Please note that all values here are machine-learned estimates of the indicated method's results, not actual calculations or measurements. Some random noise has been added.

Question: For Y on Ge's site next to interstitial Co in diamond-cubic Ge (Fd-3m), what is the binding energy Eb (neutral pair from neutral constituents, positive if bound) in ML-predicted HSE06? Answer: 2.01 eV.
The association energy for neutral pair from neutral constituents (isolated defects minus complex) for an As–N defect pair (As<sub>Al</sub>–N<sub>O</sub>) in θ-Al<sub>2</sub>O<sub>3</sub> (No. 12), according to ML-predicted HSE06, is about 5.2 eV.
Within ML-predicted r2SCAN+rVV10, the relaxed separation work (lower of the values for leaving the impurity on the film or on the substrate) for an interface holding C at a dose of 2.4e14 cm^-2 between Ir(111) and TiN(110) (rock salt type) (remark: this method has passed no lab check, and failed one on pairs that react) comes to 3.56 J/m^2.
For Ce-site Ru neighboring Ce-site Pd in ceria (CeO2), the pairing energy (positive if bound) for neutral defects expected from ML-predicted HSE06 is about -0.03 eV.
We consider Ti on Si(110) with a single Sc interstitial at the interface (remark: an idealized interface), for which the ML-predicted r²SCAN minimum segregation energy (interface minus semiconductor interior, at the most favourable site) is -3.40 eV.
Evaluating the E_bind (neutral defects, energy released on pairing) for substitutional scandium on the gallium site next to substitutional chromium on the gallium site (Sc_Ga–Cr_Ga) in monoclinic gallium oxide with ML-predicted HSE06 gives 0.68 eV.
The pairing energy for neutral defects (energy released on pairing) for a P substitutional on As complexed with Ti at an interstitial site in zinc-blende aluminum arsenide (#216), according to ML-predicted HSE06, is about 0.9 eV.
Q: What is the ML-predicted r²SCAN work of separation (relaxed, with the impurity staying on whichever surface gives the lower energy) for a film of Pd(001) on TaN-terminated TaN(10-11) (tungsten carbide structure) with an amount of C equivalent to 1 ML at the interface (remark: not checked against measurements)? A: 2.38 J/m^2.
